According to ML-PBEsol, Ni₉Sb₇Y₂ (space group P6/mmm, hexagonal) has an intrinsic resistivity at 300 K of 33.9 micro-ohm cm.

According to ML-r²SCAN, CaAg2Zn3 (space group P6/mmm) has an intrinsic resistivity at 300 K of 12.0 micro-ohm cm.

At the ML-r²SCAN level, Sm3Pd4Ge4 (space group Immm) shows an intrinsic resistivity at 300 K of 62 micro-ohm cm.

According to ML-r²SCAN, V₄TiH₆ (space group Cmmm, orthorhombic) has an intrinsic resistivity at 300 K of 25.1 micro-ohm cm.

According to ML-r²SCAN, PtSrSi (space group P2₁3, cubic) has an intrinsic resistivity at 300 K of 24.6 micro-ohm cm.

According to ML-PBEsol, Bi₂Pd₃Ba (space group C2/m, monoclinic) has an intrinsic resistivity at 300 K of 58 micro-ohm cm.

According to ML-r²SCAN, Zr₃Ca₄NaSe₈ (space group C2, monoclinic) has an intrinsic resistivity at 300 K of 95 micro-ohm cm.

At the ML-r²SCAN level, FeIn₃V₆Si₂Ge₂ (space group P4̄3n, cubic) shows an intrinsic resistivity at 300 K of 135 micro-ohm cm.

At the ML-PBEsol level, Co₃MnYB (space group P6/mmm, hexagonal) shows an intrinsic resistivity at 300 K of 55 micro-ohm cm.

At the ML-r²SCAN level, MnAl₁₈Cu₁₅SiPt₅ (space group P3m1, trigonal) shows an intrinsic resistivity at 300 K of 14.5 micro-ohm cm.

At the ML-r²SCAN level, Ag₂CuTi₁₂NaSb₅ (space group C2/m, monoclinic) shows an intrinsic resistivity at 300 K of 111 micro-ohm cm.

At the ML-r²SCAN level, La₃NTe (space group Cmcm, orthorhombic) shows an intrinsic resistivity at 300 K of 101 micro-ohm cm.

At the ML-r²SCAN level, Al₄Ga₂PdY (space group P4/mmm, tetragonal) shows an intrinsic resistivity at 300 K of 14.3 micro-ohm cm.

At the ML-r²SCAN level, SnInCu (space group I4/mmm, tetragonal) shows an intrinsic resistivity at 300 K of 9.9 micro-ohm cm.

According to ML-r²SCAN, Y₃Ge₅ (space group Fdd2, orthorhombic) has an intrinsic resistivity at 300 K of 128 micro-ohm cm.

At the ML-PBEsol level, Al₄Co₅Fe (space group R3̄m, rhombohedral) shows an intrinsic resistivity at 300 K of 12.9 micro-ohm cm.

At the ML-r²SCAN level, CaZn2Ni8GeP6 (space group C2/m) shows an intrinsic resistivity at 300 K of 41.6 micro-ohm cm.

According to ML-r²SCAN, MoP2 (space group C2/m) has an intrinsic resistivity at 300 K of 46.2 micro-ohm cm.

According to ML-r²SCAN, Mn₄NbSc (space group P4₂mc, tetragonal) has an intrinsic resistivity at 300 K of 79 micro-ohm cm.

According to ML-r²SCAN, Co₆Mn₄HfGe₃ (space group Pnma, orthorhombic) has an intrinsic resistivity at 300 K of 66 micro-ohm cm.

At the ML-r²SCAN level, SnRhY (space group Imm2, orthorhombic) shows an intrinsic resistivity at 300 K of 67 micro-ohm cm.

According to ML-PBEsol, Y₅C₂As₄ (space group C2/m, monoclinic) has an intrinsic resistivity at 300 K of 71 micro-ohm cm.

According to ML-r²SCAN, Zn₈Au₂Rh (space group C2/m, monoclinic) has an intrinsic resistivity at 300 K of 14.2 micro-ohm cm.

At the ML-PBEsol with spin–orbit coupling level, V₃W (space group Fm3̄m, cubic) shows an intrinsic resistivity at 300 K of 21.0 micro-ohm cm.

At the ML-r²SCAN level, ordered Ta₂.₅Nb₂.₅N (space group P4/mmm, tetragonal) shows an intrinsic resistivity at 300 K of 24.9 micro-ohm cm.

At the ML-PBEsol level, Fe₃ZnB₄ (space group Pmm2, orthorhombic) shows an intrinsic resistivity at 300 K of 42.8 micro-ohm cm.

According to ML-r²SCAN, ordered YAs₀.₅P₀.₅ (space group P4/mmm, tetragonal) has an intrinsic resistivity at 300 K of 29.8 micro-ohm cm.

At the ML-r²SCAN level, Al₈Pt₂Mn (space group P3m1, trigonal) shows an intrinsic resistivity at 300 K of 30.3 micro-ohm cm.

According to ML-PBEsol, ZrHf₂C₃ (space group P3̄m1, trigonal) has an intrinsic resistivity at 300 K of 12.9 micro-ohm cm.

At the ML-r²SCAN level, DyMgZn (space group I4/mmm) shows an intrinsic resistivity at 300 K of 32.6 micro-ohm cm.

According to ML-r²SCAN, TcW₂ (space group P3̄m1, trigonal) has an intrinsic resistivity at 300 K of 17.3 micro-ohm cm.

According to ML-PBEsol, NiTi2O (space group Cmmm) has an intrinsic resistivity at 300 K of 36.0 micro-ohm cm.